1. CsNi14In4SbN4 (P21/m), (11-1) surface: ML-RPBE adsorption energy of O by RPBE 0.4 eV
2. CsAgSiTe3 (Cmcm), (100) surface: an ML model of the study of adsorption in HSE06 (starting from r2SCAN+rVV10's structures) adsorption energy of CO by HSE06 -0.1 eV
3. Pt6UZr (R-3), (0001) surface: ML-RPBE adsorption energy of H by RPBE -0.2 eV
4. Ti3Co2Pt (P4/mmm), (111) surface: ML-RPBE adsorption energy of CO by RPBE -2.0 eV